# Machine-learning estimates for possibly hypothetical materials (not simulated directly)

## rhombohedral Dy6TeO12 (R-3, rhombohedral), (0001) surface plane
ML-r²SCAN results
remark: 4f levels left out
ionisation energy: 6.3 eV

## cubic Ti3Si (Pm-3m, cubic), (110) surface plane
ML-r²SCAN results
vacuum work function: 3.5 eV